At the ML-DFT-r2SCAN level, the (001) face of monoclinic BaCaCrF7 (P2/c) shows an ionization potential of 5.48 eV. At the ML-r2SCAN+rVV10 level, NaCuSe (P4/nmm) shows a mean electron effective mass of 0.146 electron masses. According to ML-r2SCAN with HSE06's shift, amorphous Al57Ga27Ti16 oxide (remark: a learned potential made the glass; this method failed a lab check) has an estimated Tauc gap of 4.40 eV. According to ML-r2SCAN+rVV10 with HSE06 band edges, VFeSb(100) (F-43m) with an Al(100) (Fm-3m) overlayer (remark: this method failed a lab check) has an electron barrier of 0.55 eV.